ML-r2SCAN meta-GGA gives the HfSiO4/TlV interface (remark: a learned potential made the glass) an unrelaxed work of adhesion of 0.31 J/m^2.

ML-r²SCAN+rVV10 gives amorphous Zr52La32Ge16 oxide (remark: a learned potential made the glass) a density (d) of 5.59 g/cm^3.

ML-r²SCAN+rVV10 with HSE06 band edges gives Fm-3m NaF(100) on Pnnm RuAs2(010), fit 2 a valence-band offset (film minus the substrate) of -2.91 eV.

ML-r²SCAN+rVV10 gives monolayer WSe2 supported on CoSi2 (110) a rigid work of separation of 0.51 J/m^2.

ML-r2SCAN meta-GGA predicts that the Al2O3/Be3Ni interface (remark: a learned potential made the glass) has an unrelaxed work of adhesion of 2.76 J/m^2.

ML-r²SCAN+rVV10 predicts that InN2SbSr3 (P212121) has a predicted energy band gap of 0.71 eV.

ML-r²SCAN+rVV10 predicts that amorphous TiO2-SiO2-BaO (molar ratio 71:24:5) (remark: a learned potential made the glass) has a Young's modulus E of 94 GPa.

an ML model of a dielectric-dependent hybrid + SOC predicts that the β-Al1.25In0.5Ga0.25O3/β-Al1.5Ga0.5O3 heterojunction, coherently strained to (001)-oriented β-Al0.75Ga1.25O3 (remark: this method failed a lab check) has a conduction-band offset (second layer minus the first layer) of 0.94 eV.

ML-HSE06 hybrid DFT gives the (10-14) surface of GdSeCl (R-3m) (from the bulk band edges) an ionization potential (IP) of 6.64 eV.

ML-HSE06 hybrid DFT predicts that Ca3Ga2O6 (R-3) (remark: without LO-TO splitting) has a highest-frequency Γ mode without LO–TO splitting of 764 cm⁻¹.

ML-r2SCAN meta-GGA gives Zr2Ni on InAlAs2 (110) an interfacial energy γ of -0.26 J/m^2.

ML-HSE06 + SOC predicts that the In0.625Ga0.375As/In0.6875Al0.3125As heterojunction, coherently strained to (001)-oriented InP (remark: this method failed a lab check) has a valence-band offset (first layer minus the second layer) of 0.14 eV.

ML-r²SCAN+rVV10 gives amorphous Si55Ag26Se19 (remark: a learned potential made the glass) a ΔE_form of 0.11 eV/atom.

ML-RPBE predicts that the (102) surface of Au3CrSe4 (I-42m) has a RPBE ΔE_ads(*H) of -0.03 eV.

ML-r²SCAN with HSE06 band edges gives the Ga_{i} defect in CaGa2O6 (P42/mnm) (remark: further charges may be stable) an E(+1/0) - E_VBM of 2.42 eV.

ML-r²SCAN+rVV10 with HSE06 band edges gives monolayer PdS2 supported on AuAl2 (111) (remark: this method failed a lab check) an electron Schottky barrier of 0.65 eV.